Compound  Method  Remark  Density [g/cm³]
amorphous P–Te–S (27 at.% P, 37 at.% Te and 36 at.% S)  ML-r2SCAN+rVV10  a learned potential made the glass  3.83